At the ML-DFT-r2SCAN level, Al₂AuMg₃ in P4/mmm, #123 shows a universal anisotropy factor AU of 3.
According to ML-DFT-r2SCAN, Rh₂VMg in R3̄m, #166 has a universal anisotropy factor AU of 0.5.
At the ML-r²SCAN+rVV10 level, C₂₀H₁₀O₁₈Ac₂ in P1̄, #2 shows a universal anisotropy factor AU of 5.
According to ML-DFT-r2SCAN, PdTi₆Sb₂ in P6̄2m, #189 has a universal anisotropy factor AU of 0.3.
According to ML-DFT-r2SCAN, SnNi₉Co₂ in P4/mmm, #123 has a universal anisotropy factor AU of 0.9.
According to ML-DFT-r2SCAN, CrSmS₃ in Pnma, #62 has a universal anisotropy factor AU of 0.24.
According to ML-DFT-r2SCAN, AgMg₂Y in I4/mmm, #139 has a universal anisotropy factor AU of 2.0.
According to ML-DFT-r2SCAN, AuRhLa₂ in R3̄m, #166 has a universal anisotropy factor AU of 0.5.
According to ML-DFT-r2SCAN, NbYNa₄O₆ in C2, #5 has a universal anisotropy factor AU of 0.4.
At the ML-r²SCAN+rVV10 level, Bi₆In₂Pt₅ in Pbam, #55 shows a universal anisotropy factor AU of 0.6.
According to ML-DFT-r2SCAN, InCo₅Eu in R3̄m, #166 has a universal anisotropy factor AU of 1.0.
According to ML-DFT-r2SCAN, Au₆Mn₃S₈ in R3̄m, #166 has a universal anisotropy factor AU of 3.
According to ML-DFT-r2SCAN, Ca3HfNb2Fe12 in F-43m has a universal anisotropy factor AU of 0.08.
According to ML-r²SCAN+rVV10, Ge3H8C6N2O in P-1 has a universal anisotropy factor AU of 4.
At the ML-r²SCAN+rVV10 level, La5NiC4IBr5 in Pmc21 shows a universal anisotropy factor AU of 2.3.
According to ML-DFT-r2SCAN, Cr₂NbSi₆ in C222, #21 has a universal anisotropy factor AU of 0.04.